Predictions of a model fitted to DFT for materials that may not exist.

With ML-r²SCAN, we obtain for Al<sub>4</sub>Sc<sub>3</sub>GdO<sub>12</sub> (space group F222) a m<sub>h</sub>* of 3.3 m_e.
With ML-r2SCAN+rVV10, we obtain for Cd<sub>3</sub>LaAs<sub>3</sub> (space group P6<sub>3</sub>/mmc) a m<sub>h</sub>* of 0.38 m_e.
With ML-r²SCAN, we obtain for BaGdON (space group Pca21) a m<sub>h</sub>* of 1.86 m_e.
Calculations on HgB<sub>12</sub>H<sub>12</sub> (space group C2/c) with ML-r²SCAN yield a m<sub>h</sub>* of 2.41 m_e.